compound  theory  remark  conduction band offset ΔE$_c$ (positive if lower in the first layer) [eV]
β-AlGaO3/β-AlIn0.25Ga0.75O3 on β-Al1.5In0.25Ga0.25O3(001)  an ML model of a dielectric-dependent hybrid + spin-orbit coupling  this method failed a lab check  -0.43
Ba0.5Sr0.5HfO3/KNbO3 on KTaO3(001)  an ML model of a dielectric-dependent hybrid + spin-orbit coupling  this method failed a lab check  -2.71
LaScO$_3$/PbTi$_x$Ge$_{1-x}$O$_3$ (x = 0.25) heterojunction, (001) orientation, at the in-plane lattice constant of SrTiO$_3$  an ML model of a dielectric-dependent hybrid + spin-orbit coupling  this method failed a lab check  -2.67
YInO3/YLuO3 on Y0.5Bi0.5Ga0.75Lu0.25O3(001)  an ML model of a dielectric-dependent hybrid + spin-orbit coupling  this method failed a lab check  1.84
La$_{0.5}$Y$_{0.5}$Al$_{0.25}$Sc$_{0.75}$O$_3$/BaTiO$_3$ heterojunction, (001) orientation, at the in-plane lattice constant of SrTiO$_3$  an ML model of a dielectric-dependent hybrid + spin-orbit coupling  this method failed a lab check  -3.04
β-Al$_{0.75}$In$_{0.5}$Ga$_{0.75}$O$_3$/β-Ga$_2$O$_3$ heterojunction, (010) orientation, at the in-plane lattice constant of β-Al$_{0.25}$Ga$_{1.75}$O$_3$  an ML model of a dielectric-dependent hybrid + spin-orbit coupling  this method failed a lab check  0.07
Sr$_x$Pb$_{1-x}$SnO$_3$ (x = 0.5)/PbZrO$_3$ heterojunction, (001) orientation, at the in-plane lattice constant of PbZr$_{0.25}$Hf$_{0.75}$O$_3$  an ML model of a dielectric-dependent hybrid + spin-orbit coupling  this method failed a lab check  0.73
β-Ga$_2$O$_3$/β-AlIn$_x$Ga$_{1-x}$O$_3$ (x = 0.25) heterojunction, (010) orientation, at the in-plane lattice constant of β-Al$_{0.75}$In$_{0.25}$GaO$_3$  an ML model of a dielectric-dependent hybrid + spin-orbit coupling  this method failed a lab check  0.62